{"compound": "a-Y0.6Zr0.4O1.7/single-layer tungsten diselenide gate stack", "method": "ML-r²SCAN with hybrid band edges", "remark": "a learned potential made the glass; this method failed a lab check", "conduction band offset Ec(Y0.6Zr0.4O1.7) − Ec(WSe2) [eV]": 2.32}
{"compound": "a-SmNO4/4H-SiC gate stack", "method": "ML-r²SCAN with hybrid band edges", "remark": "a learned potential made the glass; this method failed a lab check; 4f levels left out", "conduction band offset Ec(SmNO4) − Ec(4H-SiC) [eV]": 0.65}